- amorphous silicon tantalum oxynitride (Ta/(Si+Ta) = 0.39, N/(N+O) = 0.19): an ML model of a learned potential density 4.39 g/cc
- triclinic C₁₇H₂₀AlNAs in P1̄: ML-r2SCAN+rVV10 hole mass 8.1 m0
- Ti4TaN4 in I4/m, (001) surface: ML-DFT-LDA work function φ 3.32 eV
- a-SiO₂/a-HfO₂ interface with Li–B oxide interlayer (cation ratio 75:25): ML-r2SCAN meta-GGA (remark: a learned potential made the glass; this method failed a lab check; the HfO2 is largely crystalline) shift in threshold voltage -0.806 V
- monoclinic aluminium antimonide (AlSb) in C2/m, (201̄) surface: ML-r2SCAN meta-GGA IP 4.98 eV
- AlSb(111)A covered by Ca₄Bi₂O(001), fit 2: ML-r2SCAN+rVV10 (remark: this method failed a lab check) interfacial work of separation 0.83 J/m2
- Li2Pr5Ta3Ga3 in I4/m: ML-r2SCAN meta-GGA unscreened plasma frequency 2.10 eV
- cubic Ba₂CoMoO₆ in Fm3̄m: ML-r2SCAN+U (remark: without LO-TO splitting) highest Γ-point phonon frequency 775 cm^-1